Machine-learning estimates, not calculations

- ScPt3(100) [Pm-3m]/Pt2Si(100) [I4/mmm] junction: ML-estimated r2SCAN+rVV10 interfacial work of separation 3.65 J m⁻²